Estimates, from a fitted model

# ML-estimated band gap [eV]; ML-estimated static dielectric constant ε(0)
Pnma BiSe₀.₉₅S₀.₀₅I = 1.3, 42.0
Al2 O5 Zn2 = 5.2, 9.1
Li1 Se1 Zn1 = 2.3, 12.6
Sc0.94In0.06CuCa0.05O2 = 3.8, 11.9
Br1 O3 Sc1 = 4.6, 9.2
Ag₂In₁.₂Al₀.₈SiSe₆ = 2.0, 10.3
Mg₀.₉Mn₀.₁Se = 3.6, 14.6
Y₃.₃La₀.₇TiSe₄O₄ = 0.34, 26.9
O1 Te1 Zr1 = 1.2, 23.2
Ba1.3792Sr0.3448H2.447Cl = 3.3, 10.1
Bi1 Cu1 Nb1 S4 = 0.9, 32.8
Co2.3Fe0.7Sn2S2 = 0.22, 34.7
Al₀.₀₂Ga₀.₉₈Sb = 0.74, 15.6
Cs2 S4 Zn3 = 4.0, 9.5
Cu0.1Tl0.9LuSe2 = 1.4, 25.7
Lu2 Ni1 O5 Sr1 = 2.4, 19.5